Within ML-r2SCAN+rVV10, amorphous Si77Ca13Nb10 oxynitride with 59% N (remark: a learned potential made the glass) is found to have a Young modulus of 148 GPa.
Within ML-r2SCAN+rVV10, amorphous Sn0.25As0.39Te0.36 (remark: a learned potential made the glass) is found to have a Young modulus of 26.5 GPa.
Within ML-r2SCAN+U+rVV10, BiYBr6 (C2) is found to have an estimated band gap Eg of 3.75 eV.
WPrN3 (Cc) was studied in ML-DFT (r2SCAN), where its hole effective mass mp* equals 1.37 m₀.
Sc2F3 (C2/m) was studied in ML-r2SCAN and r2SCAN+rVV10, where its static dielectric constant ε0 equals 10.8.
NaSn4SeBr6Cl5 (I41/a) was studied in ML-hybrid DFT (HSE06), where its estimated band gap Eg equals 2.68 eV.
Pd9Ni9Nb2TiTa14 (C2/m) was studied in ML-DFT (r2SCAN), where its bulk elastic modulus equals 218 GPa.
Within an ML model of a learned potential, amorphous Ge0.18Si0.18As0.19Te0.39Se0.06 is found to have a ρ_mass of 4.62 g/cm³.
Within ML-DFT (r2SCAN), RuNi4Zr (F-43m) is found to have a formation energy from the elements of -0.26 eV/atom.
N8H11Br3Ti (Cmcm) was studied in ML-r2SCAN+rVV10, where its average electron effective mass equals 7.1 m₀.
Within ML-DFT (r2SCAN), CrSr6N5 (R3) (temperature: 300) is found to have an isotopically pure average lattice thermal conductivity at room temperature (r2SCAN, BTE) of 2.34 W/m·K.
Within ML-r2SCAN with HSE06's shift, amorphous silicon aluminum boron oxynitride (Al/(Si+Al+B) = 0.44, B/(Si+Al+B) = 0.05, N/(N+O) = 0.2) (remark: a learned potential made the glass; this method failed a lab check) is found to have an estimated Tauc band gap of 5.71 eV.
Within ML-DFT (r2SCAN), Zr2O9P2 (C2/m) is found to have a formation energy from the elements of -3.10 eV/atom.
Within ML-DFT (r2SCAN), CaTlCsO3 (C2/c) (temperature: 300) is found to have an isotopically pure average lattice thermal conductivity at room temperature (r2SCAN, BTE) of 2.47 W/m·K.
Within ML-DFT-PBEsol, a (103) slab of Co2Zr11Nd4NO6 (I4/mmm) is found to have a work function Φ of 3.12 eV.
Within ML-RPBE, a (001) slab of Al6Ag6La (Immm) is found to have an energy of adsorption of OH (GGA-RPBE) of -1.09 eV.